Surrogate-model predictions

crystal  method  remark  result
P4/mmm MnIr(112) on Pm-3m Fe4N(110)  estimated r2SCAN+rVV10  -  work of separation per unit area 5.2 J/m²
cubic FeNi$_{3}$ (100) on top of tetragonal dicobalt boride (211)  estimated r2SCAN+rVV10  -  work of separation per unit area 4.6 J/m²
thallium (0001)/N-terminated ditantalum nitride (−12−11)  estimated r2SCAN+rVV10  this method has passed no lab check, and failed one on pairs that react  interface separation energy 1.4 J/m²
Fm-3m HfC(100) on Fm-3m Ni(100)  estimated r2SCAN+rVV10  -  work of separation per unit area 3.1 J/m²
fcc palladium (111) on top of hexagonal tantalum disilicide (10-11)  estimated r2SCAN+rVV10  -  work of separation per unit area 4.3 J/m²
orthorhombic barium zinc oxysulfide (110) on top of trigonal praseodymium oxyselenide (0001)  estimated r2SCAN+rVV10  -  work of separation per unit area 1.1 J/m²
rhombohedral silver indium oxide (01-12) on top of cubic silver oxide (100)  estimated r2SCAN+rVV10  -  work of separation per unit area 1.3 J/m²
strontium (111)/zirconium disilicide (001)  estimated r2SCAN+rVV10  this method has passed no lab check, and failed one on pairs that react  interface separation energy 1.6 J/m²
C2/m TaAs2(10-1) on P63/mmc Zn(0001)  estimated r2SCAN+rVV10  -  work of separation per unit area 1 J/m²
C15 YPt$_{2}$ (110) on top of perovskite gadolinium scandate (100)  estimated r2SCAN+rVV10  this method failed a lab check: work of separation  work of separation per unit area 2.1 J/m²
rhombohedral PtTe (0001) on top of monoclinic calcium orthovanadate (100)  estimated r2SCAN+rVV10  this method failed a lab check: work of separation  work of separation per unit area 0.4 J/m²
P63/mmc CrSb(10-10) on P63/mmc Mg(0001)  estimated r2SCAN+rVV10  -  work of separation per unit area 1.4 J/m²